Surrogate-model predictions for materials that may not exist (not first-principles results):

ML-r2SCAN+rVV10 run on Cmcm Nb2B3(010) on I41/a SrAu2O4(110) (remark: this method failed a lab check) finished: ideal work of separation = 5.47 J/m2
ML-r2SCAN+rVV10 run on cubic SrTiO3(110) covered by trigonal Pr2O2Se(01-11) (remark: this method failed a lab check) finished: ideal work of separation = 0.94 J/m2
ML-r2SCAN+rVV10 run on ferroelectric orthorhombic HfO2(110) covered by PuBr3-type DyCl3(010) (remark: this method failed a lab check) finished: ideal work of separation = 0.42 J/m2
ML-r2SCAN+rVV10 run on Fm-3m RbF(100) on Fm-3m Cu(100), fit 2 (remark: this method failed a lab check) finished: ideal work of separation = 0.49 J/m2
ML-r2SCAN+rVV10 run on cubic CuCl(110) covered by hexagonal Ta2GaC(0001) (remark: this method failed a lab check) finished: ideal work of separation = 2.59 J/m2
ML-r2SCAN+rVV10 run on Pm-3m Ti3AlC(100) on P4/nbm BaAl2Te4(100) (remark: this method failed a lab check) finished: ideal work of separation = 1.01 J/m2
ML-r2SCAN+rVV10 run on trigonal Sm2O2Se(01-11) covered by fcc Al(100) (remark: this method failed a lab check) finished: ideal work of separation = 0.88 J/m2
ML-r2SCAN+rVV10 run on I4/mmm NbGa3(001) on Pnnm OsP2(010) (remark: this method failed a lab check) finished: ideal work of separation = 2.53 J/m2
ML-r2SCAN+rVV10 run on orthorhombic ZrPtGe(001) covered by rutile IrO2(100) (remark: this method failed a lab check) finished: ideal work of separation = 3.78 J/m2
ML-r2SCAN+rVV10 run on Fm-3m Ir(110) on Cmcm InI(010) (remark: this method failed a lab check) finished: ideal work of separation = 2.01 J/m2
ML-r2SCAN+rVV10 run on cubic Zr(110) covered by InSe(0001) [P6_3/mmc] (remark: this method failed a lab check) finished: ideal work of separation = 2.64 J/m2
ML-r2SCAN+rVV10 run on tetragonal BaTiO3(100) covered by cubic SrS(100), fit 2 (remark: this method failed a lab check) finished: ideal work of separation = 0.91 J/m2